Estimates, from a fitted model

Each compound, then its ML-estimated elastic constant C44 [GPa]
TmHoI₆ (thulium holmium iodide) = 8.0
Fd-3m Zn0.74Fe0.1782Eu0.0018Cd0.08Ga2O4 = 100
Rb₀.₆Tl₀.₄NbO₃ (rubidium thallium niobium oxide) = 35.1
Sr2PtPb2Br4O16 = 22.3
Ge₃O₂₅Si₂V₆ = 34.4
TeF₆ (tellurium hexafluoride) = 5.7
InTaS₄ (indium tantalum sulfide) = 16.9
CdAgF₃ (cadmium silver fluoride) = 15.3
Ce₀.₉₂La₀.₀₈O₁.₉₅ (cerium lanthanum oxide) = 60
Mg₀.₆Cd₀.₄F₂ (magnesium cadmium fluoride) = 41.2
Co₂₉P₁₀Si₄Tb₃ = 104